Surrogate-model predictions

RuB<sub>2</sub>(001)/CdTe(110) interface; ML-predicted r²SCAN+rVV10 (remark: this method failed a lab check: work of separation); interfacial work of separation: 1.5 J m⁻²
V<sub>3</sub>B<sub>4</sub>(001)/Bi(0001) interface; ML-predicted r²SCAN+rVV10; interfacial work of separation: 2 J m⁻²
Ba<sub>2</sub>ZnO<sub>3</sub>(010)/LiRhO<sub>2</sub>(10-14) interface; ML-predicted r²SCAN+rVV10; interfacial work of separation: 0.8 J m⁻²
Pt<sub>2</sub>Ge<sub>3</sub>(100)/TaN(10-10) [P-62m] interface; ML-predicted r²SCAN+rVV10; interfacial work of separation: 3.2 J m⁻²